# Machine-learning estimates (not calculations)

Calculations on Sn on As's site in Ba3Si2As4 in C2/c with ML-r²SCAN+rVV10 with HSE06 band edges (remark: further charges may be stable) yield a transition level above valence band (0/-1) of 1.00 eV. With ML-HSE06, we obtain for C8H16Br4S4Sn in Cmcm a predicted band gap of 2.31 eV.